To the reader: each result here is what a machine-learned model estimates the named functional would give, not a calculation or measurement. Some random noise has been added.

Turning to the complex formed when lithium at an interstitial site joins the NV complex in Si (remark: all defects neutral), the surrogate HSE06 interstitial-to-cluster binding energy amounts to 2.3 eV.
Surrogate r2SCAN puts the relaxed adhesion energy (work per area to split the interface, minimized over which surface keeps the impurity) for the Ag(001)/Ti$_{2}$N(101) junction incorporating 4.1 atoms of hydrogen per square nanometre (remark: not checked against measurements) at 1.6 J/m^2.
The surrogate r2SCAN prediction for the solute segregation energy (energy with the dopant at its preferred interface site less that with it in the semiconductor) of the Nb_i defect at the plane of contact between Ag$_{3}$Sn and Si(100) (remark: an idealized interface) is -1.2 eV.
The short answer is that the surrogate r2SCAN segregation energy per dopant atom for the scandium interstitial at the a-Ti$_{0.8}$Si$_{0.2}$O$_{2}$/SiGe(100) interface (remark: an idealized interface; a learned potential made the glass) is -4.8 eV.
Surrogate r2SCAN best-site segregation energy for one boron atom in place of a host Si atom placed at the a-ScTaO$_{4}$-on-Si(100) interface (remark: an idealized interface; a learned potential made the glass): -0.2 eV.
For the segregation energy (minimum dopant energy over interface sites minus its energy within the semiconductor) of a single lithium interstitial sitting between the TiPt$_{8}$ film and the SiGe(110) surface (remark: an idealized interface), surrogate r2SCAN yields about -1.0 eV.
Using surrogate HSE06, we find that the E$_{bind}$ (> 0 is attractive) for neutral defects for Sb substituting for Ti complexed with Bi substituting for O in anatase TiO$_{2}$ (I4$_{1}$/amd) is 2.3 eV.
Entry for indium on the Si sublattice sitting between the ErSi film and the Si(110) surface (remark: an idealized interface): surrogate r2SCAN interfacial segregation energy (energy at the preferred interface site, taking the semiconductor interior as zero) = about -0.69 eV.
The binding energy (positive if they attract) (between neutral defects) obtained with surrogate HSE06 for C substituting for Si complexed with an interstitial Zn atom (C_{Si}–Zn_{i}) in zinc-blende SiGe (No. 216, ordered alloy phase) is 0.4 eV.
When the palladium–chlorine complex (Pd_{B}–Cl_{N}) in h-BN is treated with surrogate HSE06, the association energy for neutral defects (> 0 is attractive) is 6.1 eV.
Applied to a Mo–Bi defect pair (MoSi–BiSi) in Si-I, surrogate HSE06 gives the binding energy for neutral pair from neutral constituents (positive means attraction) as 2.3 eV.
For Ba on W's site next to Ru on W's site in 2H-WSe2 (P63/mmc), we find the surrogate HSE06 association energy (positive if bound) for neutral pair from neutral constituents to be about 1.1 eV.
